Surrogate-model predictions

compound, method, remark, result
Cd(0001) coating on Al-terminated Nb2AlC(0001), ML-predicted r2SCAN+rVV10, "this method has passed no lab check, and failed one on pairs that react", ideal work of separation (W_sep) 1.83 J/m^2
Ra(100) (Im-3m)/Rb2O(110) (Fm-3m), ML-predicted r2SCAN+rVV10, this method failed a lab check: work of separation, separation work 0.66 J/m^2
P63/mmc Hf(0001) on P63mc PbI2(0001), ML-predicted r2SCAN+rVV10, this method failed a lab check: work of separation, separation work 0.87 J/m^2
Pbam Ru5Si3(100) on Imm2 SrSi6N8(010), ML-predicted r2SCAN+rVV10, this method failed a lab check: work of separation, separation work 2.7 J/m^2
ScB2(11-20) (P6/mmm)/Cu2ZnSnS4(100) (I-4), ML-predicted r2SCAN+rVV10, this method failed a lab check: work of separation, separation work 2.22 J/m^2
PtTe2(0001) (P-3m1)/NiS(11-20) (R3m), ML-predicted r2SCAN+rVV10, -, separation work 0.53 J/m^2
PtGe(011) (Pnma)/BeO(10-10) (P6_3mc), ML-predicted r2SCAN+rVV10, this method failed a lab check: work of separation, separation work 0.58 J/m^2
B13C2(0001) (R-3m)/Ba3V2O8(0001) (R-3m), ML-predicted r2SCAN+rVV10, this method failed a lab check: work of separation, separation work 1.71 J/m^2
Mg(0001) (P6_3/mmc)/BaHfN2(001) (P4/nmm), ML-predicted r2SCAN+rVV10, this method failed a lab check: work of separation, separation work 0.53 J/m^2
CaF2(111) (Fm-3m)/Ba2MgWO6(111) (Fm-3m), ML-predicted r2SCAN+rVV10, -, separation work 0.71 J/m^2
PbSe(100) (Fm-3m)/SrMg2As2(10-11) (P-3m1), ML-predicted r2SCAN+rVV10, -, separation work 0.78 J/m^2
CaNb2O4(010) (Pbcm)/NiO(100) (Fm-3m), ML-predicted r2SCAN+rVV10, -, separation work 0.76 J/m^2
TbHg(100) (Pm-3m)/HfN(100) (Fm-3m), ML-predicted r2SCAN+rVV10, -, separation work 2.42 J/m^2
Mo(110) (Im-3m)/Ta3I7(001) (Cmce), ML-predicted r2SCAN+rVV10, this method failed a lab check: work of separation, separation work 0.91 J/m^2
RuAl(110) (Pm-3m)/Ag2F(10-10) (P-3m1), ML-predicted r2SCAN+rVV10, -, separation work 2.33 J/m^2
MoO2(100) (P4_2/mnm)/GeO2(100) (P4_2/mnm), ML-predicted r2SCAN+rVV10, this method failed a lab check: work of separation, separation work 0.38 J/m^2
WC(10-10) (P-6m2)/RuB2(110) (Pmmn), ML-predicted r2SCAN+rVV10, -, separation work 4.04 J/m^2
NbRh3(100) (Pm-3m)/ErMg(111) (Pm-3m), ML-predicted r2SCAN+rVV10, -, separation work 3.99 J/m^2
DyH2(111) (Fm-3m)/Be2C(111) (Fm-3m), ML-predicted r2SCAN+rVV10, this method failed a lab check: work of separation, separation work 1.06 J/m^2
MgPd(111) (Pm-3m)/MoB(001) (I4_1/amd), ML-predicted r2SCAN+rVV10, -, separation work 3.12 J/m^2
CdSnAs2(110) (I-42d)/Cu2ZnSiTe4(110) (I-42m), ML-predicted r2SCAN+rVV10, -, separation work 0.74 J/m^2
P-6m2 NbN(10-10) on P63/mmc Cd(0001), ML-predicted r2SCAN+rVV10, -, separation work 1.04 J/m^2
PtSn2(111) (Fm-3m)/Sr3As4(010) (Fdd2), ML-predicted r2SCAN+rVV10, this method failed a lab check: work of separation, separation work 0.88 J/m^2
RuB2(100) (Pmmn)/Ru5Si3(110) (Pbam), ML-predicted r2SCAN+rVV10, -, separation work 4.86 J/m^2
Yb(100) (Fm-3m)/SrMoO4(001) (I4_1/a), ML-predicted r2SCAN+rVV10, this method failed a lab check: work of separation, separation work 1.23 J/m^2
Fm-3m Pt(111) on P-3m1 PtTe2(0001), ML-predicted r2SCAN+rVV10, -, separation work 1.85 J/m^2
Zn(0001) (P6_3/mmc)/Nb6C5(11-1) (C2/m), ML-predicted r2SCAN+rVV10, -, separation work 2.73 J/m^2
CoSi(100) (P2_13)/SnSb2Te4(0001) (R-3m), ML-predicted r2SCAN+rVV10, this method failed a lab check: work of separation, separation work 0.89 J/m^2
VTc(110) (Pm-3m)/Ta2C(01-11) (P-3m1), ML-predicted r2SCAN+rVV10, -, separation work 4.62 J/m^2
Ag(110) (Fm-3m)/NiSb(0001) (P6_3/mmc), ML-predicted r2SCAN+rVV10, -, separation work 2.34 J/m^2
Cu(110) (Fm-3m)/Ba2BiSbO6(11-20) (R-3), ML-predicted r2SCAN+rVV10, this method failed a lab check: work of separation, separation work 1.39 J/m^2
Cr3Si(100) (Pm-3n)/Sr3SiO(010) (Pnma), ML-predicted r2SCAN+rVV10, this method failed a lab check: work of separation, separation work 1.68 J/m^2